Learned estimates of DFT results for real and hypothetical materials.

ML-DFT-r2SCAN predicts that monoclinic ZrHf2Ba3N6 (#12) has a high-frequency dielectric constant ε∞ of 9.3.